Estimated by a model fitted to DFT

With surrogate HSE06, we obtain for a single Si atom replacing Mo paired with Hf substituting for Mo at nearest-neighbour distance in bulk 2H-MoS2 a pair binding energy at total charge -1 of 0.48 eV.
Calculations on La hopping via vacancies in ZnO [P63mc] (wurtzite, on Zn's site, paired with a vacancy of Zn, charge -1) with ML-estimated r2SCAN yield a rate-limiting migration barrier of 1.58 eV.
With ML-HSE06, we obtain for the S_Ge-Zn_Ge complex in germanium a pair binding energy at total charge 0 of 1.73 eV.
With estimated HSE06, we obtain for the nearest-neighbour configuration of the O interstitial and a single Ni interstitial in C [Fd-3m] a binding energy (positive if they attract) (Ni_i(0) + O_i(-2) → Ni_i–O_i(-2)) of 1.49 eV.
Calculations on a complex of the oxygen vacancy and a vanadium interstitial in alpha-quartz GeO2 with ML-HSE (remark: shallow levels aren't counted) yield a (+4/+2) CTL above the VBM of 1.49 eV.
Calculations on Ni interstitial [+1] in BAs (zinc-blende) with ML-estimated r2SCAN yield a kinetic barrier to long-range diffusion of 1.23 eV.
Calculations on Ge substituting for Zr adjacent to Al occupying one Si site in zircon, ZrSiO4 with ML-predicted HSE06 yield a pair binding energy at total charge 0 of 0.58 eV.
Calculations on Be_N with a neighbouring V_N in TaN [P-6m2] (WC-type) with estimated r2SCAN yield a diffusion barrier of 4.35 eV.